Machine-learning estimates for possibly hypothetical materials.

1. Zr$_{6}$Cu$_{3}$Bi$_{5}$As$_{4}$Pd (P4/mmm, #123): ML-r2SCAN free-carrier plasma frequency 3.7 eV